Surrogate-model predictions

P-6m2 ZrTe(10-11) on Pm-3m TiTc(110) by surrogate r2SCAN+rVV10 => work of separation 3 J/m²